Neural-network predictions

Sr₂Cu₆Sb₅ in R-3m by ML-r2SCAN => K0 62 GPa